At the ML-r2SCAN with HSE06 band edges level, a Ba vacancy defect in barium magnesium fluoride (Cmc21) (growth conditions most conducive to defect formation) (remark: further charges may be stable) shows a formation energy with Fermi level in mid gap of -1.39 eV.
According to an ML model of the study of a defect (r2SCAN, against HSE06's band edges), Si on Ga's site in Ga4GeSb2Te (I-42m) (remark: further charges may be stable) has a defect's formation energy in mid-gap, under the growth that favours it of 0.99 eV.
At the ML-r2SCAN with HSE06 band edges level, Pt on the Ta site in Ta2Pt3Se8 (Pbam) (growth conditions most conducive to defect formation) (remark: further charges may be stable) shows a formation energy with Fermi level in mid gap of 2.32 eV.
According to ML-r2SCAN+rVV10 with HSE06 band edges, a Se-on-Te substitution in Au3VTe4 (P-43m) (growth conditions most conducive to defect formation) (remark: further charges may be stable) has a formation energy with Fermi level in mid gap of 0.21 eV.
At the ML-r2SCAN with HSE06 band edges level, a C-on-P substitution in AuPS4 (P-1) (growth conditions most conducive to defect formation) (remark: further charges may be stable) shows a formation energy with Fermi level in mid gap of 1.66 eV.
According to an ML model of the study of a defect (r2SCAN+rVV10, against HSE06's band edges), the H interstitial in K3Na2In4I9 (Immm) (remark: further charges may be stable) has a defect's formation energy in mid-gap, under the growth that favours it of 1.58 eV.
According to ML-r2SCAN with HSE06 band edges, Sn on the Be site in Be2SnO4 (Imma) (growth conditions most conducive to defect formation) (remark: further charges may be stable) has a formation energy with Fermi level in mid gap of 0.72 eV.
At the ML-r2SCAN with HSE06 band edges level, a vanadium-on-Mg substitution in Sr2MgTeO6 (C2/m) (growth conditions most conducive to defect formation) (remark: further charges may be stable) shows a formation energy with Fermi level in mid gap of 0.64 eV.
According to ML-r2SCAN+rVV10 with HSE06 band edges, Li on Hg's site in HgS (P3221) (in the growth that favours it most) (remark: further charges may be stable) has a formation energy with Fermi level in mid gap of 0.49 eV.
At the ML model of the study of a defect (r2SCAN, against HSE06's band edges) level, the H interstitial in zinc sulfide (P63mc) (remark: further charges may be stable) shows a defect's formation energy in mid-gap, under the growth that favours it of 2.19 eV.
At the ML-r2SCAN+rVV10 with HSE06 band edges level, a Zr-on-Cd substitution in ordered CdTe0.5Se0.5 (I-42d) (growth conditions most conducive to defect formation) (remark: further charges may be stable) shows a formation energy with Fermi level in mid gap of 1.22 eV.
According to ML-r2SCAN+rVV10 with HSE06 band edges, an Al interstitial in ordered In0.25Al0.75Sb (P-43m) (growth conditions most conducive to defect formation) (remark: further charges may be stable) has a formation energy with Fermi level in mid gap of 2.60 eV.
According to ML-r2SCAN with HSE06 band edges, a W-on-Sb substitution in Cu8In7SbSe8S8 (C2) (growth conditions most conducive to defect formation) (remark: further charges may be stable) has a formation energy with Fermi level in mid gap of 1.34 eV.
According to ML-r2SCAN+rVV10 with HSE06 band edges, an As-on-P substitution in CuIn3P2Te2 (P-4m2) (growth conditions most conducive to defect formation) (remark: further charges may be stable) has a formation energy with Fermi level in mid gap of 0.03 eV.
According to ML-r2SCAN+rVV10 with HSE06 band edges, a W-on-Nb substitution in Cs2NbGaTe3Se (Pmm2) (growth conditions most conducive to defect formation) (remark: further charges may be stable) has a formation energy with Fermi level in mid gap of 0.85 eV.
At the ML-r2SCAN with HSE06 band edges level, As on Sb's site in ZnSb (Pbca) (in the growth that favours it most) (remark: further charges may be stable) shows a formation energy with Fermi level in mid gap of 0.16 eV.